Machine-learning estimates, not calculations

Calculations on TaSi₂(0001) (C40 structure) covered by K(110) with surrogate r2SCAN+rVV10 (remark: this method has passed no lab check, and failed one on pairs that react) yield an interfacial work of separation of 0.97 J/m2.
Calculations on tetragonal TiGa₃(101) deposited on HfO₂(110) (Pca2₁) with surrogate r2SCAN+rVV10 (remark: this method failed a lab check: work of separation) yield an interfacial work of separation of 1.54 J/m2.
Calculations on tetragonal TaP(103) deposited on hexagonal MoSe₂(0001) with surrogate r2SCAN+rVV10 (remark: this method failed a lab check: work of separation) yield an interfacial work of separation of 0.35 J/m2.
Calculations on Pmmn Ag3Sn(100) on Pnma Pt2Ge3(100) with surrogate r2SCAN+rVV10 yield an interfacial work of separation of 2.08 J/m2.
Calculations on hexagonal Ti₂InN(0001) deposited on cubic ZnRh₂O₄(111) with surrogate r2SCAN+rVV10 (remark: this method failed a lab check: work of separation) yield an interfacial work of separation of 4.04 J/m2.
With surrogate r2SCAN+rVV10, we obtain for cubic NbRh₃(100) deposited on tetragonal Ba₂ZrS₄(001) (remark: this method failed a lab check: work of separation) an interfacial work of separation of 1.73 J/m2.
Calculations on hexagonal ScB₂(101̄1) deposited on hexagonal BaAgP(0001) with surrogate r2SCAN+rVV10 (remark: this method failed a lab check: work of separation) yield an interfacial work of separation of 0.77 J/m2.
With surrogate r2SCAN+rVV10, we obtain for BeO(112̄0) (wurtzite structure) covered by Ag(111) (remark: this method failed a lab check: a work of adhesion's change between two substrates) an interfacial work of separation of 0.51 J/m2.